Estimated by a model fitted to DFT

Crystal; Symmetry; System; Theory; Remark; Result
alpha-quartz SiO2; P3221; Al_Si-V_Si pair; ML-estimated HSE06; -; neutral-state association energy 1.82 eV
silicon; -; interstitial Mn and Ni at an interstitial site side by side; ML-predicted HSE06; shallow levels aren't counted; position of the +2/+1 level above the VBM 0.3 eV
zinc-blende CdTe; -; S_int^0; ML-HSE06; -; migration barrier 0.65 eV
bixbyite In2O3; Ia-3; nearest-neighbour configuration of a single Be atom replacing In and a single As atom replacing O; surrogate HSE06; -; binding energy associated with As_O(+5) + Be_In(-1) → As_O–Be_In(+4) 3.93 eV
wurtzite ZnO; P63mc; Be_Zn-Ni_Zn complex; estimated HSE06; shallow levels aren't counted; E_C − ε(+1/0) 2.17 eV
alpha-Al2O3; R-3c; one Cl atom in an interstitial position paired with interstitial O at nearest-neighbour distance; estimated HSE06; shallow levels aren't counted; -2/-3 ionization level above the VBM 5.17 eV
GeO2; -; mobile interstitial B in the +1 charge state, rutile; ML-estimated r2SCAN; -; migration barrier 1.36 eV
beta-SiC; -; complex of P in place of one Si atom and a Li_i interstitial; ML-predicted HSE06; -; Fermi-level-dependent binding energy at mid-gap -0.53 eV
β-Ga2O3; -; one Ti atom in place of a host Ga atom adjacent to Sb on the Ga sublattice; estimated HSE06; -; pair binding energy (Sb_Ga(0) + Ti_Ga(0) → Sb_Ga–Ti_Ga(0)) 0.02 eV
fluorite CeO2; -; Ta_Ce-N_i complex; ML-estimated HSE06; shallow levels aren't counted; ε(+5/+4) − E_V 0.47 eV
cubic BAs; F-43m; H_i-Na_i pair; ML-predicted HSE06; shallow levels aren't counted; thermodynamic +2/+1 level above the valence band 0.06 eV
CaF2; -; interstitial Br carrying total charge +1, fluorite-type; ML-r2SCAN; -; migration barrier 1.11 eV
HfSiO4; I41/amd; Zn on Si's site next to interstitial O; surrogate HSE06; shallow levels aren't counted; transition level for -2/-4 relative to the VBM 3.97 eV
ZnSe; -; Zr atom at an interstitial site in the +1 charge state, zinc-blende; surrogate HSE06; -; hopping barrier for long-range diffusion 1.6 eV
beta-Si3N4; -; nearest-neighbour configuration of B at a site normally held by Si and La at a site normally held by Si; ML-predicted HSE06; -; binding energy (positive if they attract) (B_Si(0) + La_Si(+1) → B_Si–La_Si(+1)) 1.51 eV
bulk hexagonal BN; -; Se_N-Zr_B pair; estimated HSE06; shallow levels aren't counted; position of the +2/+1 level above the VBM 2.09 eV
2H-WS2; P63/mmc; complex of copper replacing a tungsten atom and gallium at a tungsten site; ML-estimated HSE06; shallow levels aren't counted; 0/-1 level relative to the VBM 0.28 eV
GaP; -; Y(Ga) diffusing via V(Ga) in the -3 charge state, zinc-blende; ML-estimated HSE06; -; activation energy for migration 2.36 eV
hexagonal La2O3; -; Si on the La sublattice in the first coordination shell of Zn occupying one La site; estimated HSE06; shallow levels aren't counted; transition level above valence band (-2/-4) 4.87 eV
SnO2; -; 0 state of Pd(i), rutile; ML-estimated HSE06; -; migration enthalpy 0.39 eV
bulk 2H-MoS2; -; substitutional Zn on the Mo sublattice beside O on the S site; estimated HSE06; -; neutral-state association energy 0.38 eV
monoclinic HfO2; P21/c; La on Hf's site next to Na on Hf's site; ML-predicted HSE06; -; energy gain upon La_Hf(0) + Na_Hf(+1) → La_Hf–Na_Hf(+1) 0.8 eV
rutile TiO2; P42/mnm; Mo at a site normally held by Ti with the F_O substitutional defect as its nearest neighbour; surrogate HSE06; shallow levels aren't counted; location of ε(+3/+2) above the valence band edge 2.29 eV
HfZrO4; Pc; Ta substituting for Hf beside Mn on the Zr site, an ordered alloy; surrogate HSE06; shallow levels aren't counted; (+3/+2) level measured from the valence band maximum 0.48 eV